Estimates from a network trained on simulations for materials that may not exist (not calculations)

* LiNaCa6Si2As2 (space group P2/m, monoclinic): ML-r2SCAN estimated smallest valence-to-conduction band separation at the same k-point 0.76 eV
* Cs4ZrTe4 (space group I-42m, tetragonal): ML-r2SCAN+rVV10 estimated smallest valence-to-conduction band separation at the same k-point 2.48 eV
* BaI2 (space group P-3m1): ML-HSE06+D3 estimated smallest valence-to-conduction band separation at the same k-point 4.68 eV
* CaZn2(PO4)2 (space group P-1): ML-HSE06 estimated smallest valence-to-conduction band separation at the same k-point 5.98 eV
* Na2(NH3)3SnC3N3 (space group Cmc21, orthorhombic): ML-HSE06 estimated smallest valence-to-conduction band separation at the same k-point 2.40 eV
* C15H7N3S2 (space group P21/m, monoclinic): ML-r2SCAN+rVV10 estimated smallest valence-to-conduction band separation at the same k-point 1.66 eV
* GaSnTaO6 (space group Pnc2, orthorhombic): ML-r2SCAN+rVV10 estimated smallest valence-to-conduction band separation at the same k-point 3.59 eV
* N6H5F (space group P43212, tetragonal): ML-r2SCAN+rVV10 estimated smallest valence-to-conduction band separation at the same k-point 5.43 eV
* Sm2CoO4 (space group I4/mmm, tetragonal): ML-r2SCAN (remark: 4f levels left out) estimated smallest valence-to-conduction band separation at the same k-point 1.13 eV
* Ba4SbAsCl2 (space group P2/m, monoclinic): ML-r2SCAN+rVV10 estimated smallest valence-to-conduction band separation at the same k-point 1.06 eV
* SrNiBeSe3 (space group C2/m, monoclinic): ML-r2SCAN+rVV10 estimated smallest valence-to-conduction band separation at the same k-point 0.68 eV
* C8H10N4OS2 (space group P21, monoclinic): ML-r2SCAN+rVV10 estimated smallest valence-to-conduction band separation at the same k-point 2.71 eV